Approximate values: calculated results with some random noise added.

In this work, the valence-band edge of PtTeSe above that of PtTe2 for 1L-PtTe2/1L-PtTeSe (remark: unreliable, as it has next to no gap; this method failed a lab check: barrier for holes) at the approximate r2SCAN+rVV10 with HSE06 band edges level is about -0.21 eV.
What does approximate r2SCAN+rVV10 with HSE06 band edges give for the valence-band edge of Mo0.75W0.25Se2 above that of ZrSeS of 1L-ZrSeS/1L-Mo0.75W0.25Se2 (remark: this method failed a lab check: barrier for holes)? 0.7 eV.
Next is 1L-Cu2WS4/1L-InSe (remark: this method failed a lab check: barrier for holes), where approximate r2SCAN+rVV10 with HSE06 band edges puts the valence-band edge of InSe above that of Cu2WS4 at -0.2 eV.
The approximate r2SCAN+rVV10 with HSE06 band edges data give the valence-band edge of arsenene above that of CaFI for 1L-CaFI/1L-arsenene (remark: this method failed a lab check: barrier for holes) as 1.2 eV.
For the valence-band edge of In2Se3-tet above that of SnS of SnS on In2Se3-tet (remark: this method failed a lab check: barrier for holes), approximate r2SCAN+rVV10 with HSE06 band edges yields about -0.32 eV.
Note that the approximate r2SCAN+rVV10 with HSE06 band edges valence-band edge of YOBr above that of LaOBr for 1L-LaOBr/1L-YOBr (remark: this method failed a lab check: barrier for holes) is -0.52 eV.
With approximate r2SCAN+rVV10 with HSE06 band edges, the valence-band edge of PtSe2 above that of PdSe2 for 1L-PdSe2/1L-PtSe2 (remark: this method failed a lab check: barrier for holes) is 0.35 eV.
Q: What is the approximate r2SCAN+rVV10 with HSE06 band edges valence-band edge of BN above that of YOBr for YOBr on BN (remark: this method failed a lab check: barrier for holes)? A: about 0.9 eV.
